Estimates, from a fitted model

For each compound: ML-estimated thermal conductivity [W/(m K)]; ML-estimated Debye temperature [K]; ML-estimated formation energy [eV atom⁻¹]; ML-estimated coefficient of linear thermal expansion [ppm/K]; ML-estimated melting point [K]
Cd2MgS3 | 4.65 245 -1.06 4.4 1548
F6 Fe1 Ga1 | 4.96 426 -2.77 18.4 1036
Ca6Ru2ON6 | 3.48 420 -1.12 13.0 1634
N2 Ni1 Zr2 | 17.2 513 -1.53 8.4 2240
Bi2 Hg1 O4 (C2/m) | 1.24 173 -1.05 14.0 965
Ir1 O5 Si1 Sr1 | 3.51 399 -2.37 8.8 1594
Mn1 O3 Os1 | 5.6 409 -1.46 6.8 1622
H6S5N7O2 | 1.89 238 0.09 30.4 321
Cd1 La2 Se4 (I-43d) | 1.19 207 -1.82 11.1 1664
PO0.89N0.6Cd0.4 | 3.41 361 -1.21 9.0 1085
europium(II) bromide | 1.02 162 -2.38 23.9 1044
Be0.05Zn0.95Se | 7.4 280 -0.86 8.2 1673
Bi10 Se19 | 1.08 151 -0.26 14.7 937
Cs3 H2 Li1 O13 V4 | 1.20 242 -2.24 23.6 826
Gd3 O13 Sc3 Te2 | 1.28 387 -3.09 8.8 1826
As1 S4 Sb1 | 1.54 205 -0.19 17.3 712